Estimated by a model fitted to DFT

BaAg5(0001) on a RuAl(100) substrate
functional: ML-r2SCAN+rVV10
work of separation: 2.95 J m⁻²

Nb5Se4(100) on a Tc(0001) substrate
functional: ML-r2SCAN+rVV10
work of separation: 1.69 J m⁻²

Ru5Si3(010) on a Pr2O2S(0001) substrate
functional: ML-r2SCAN+rVV10
remark: this method failed a lab check: work of separation
work of separation: 1.44 J m⁻²

Ta3AlC2(0001) on a CoB(001) substrate
functional: ML-r2SCAN+rVV10
work of separation: 6.77 J m⁻²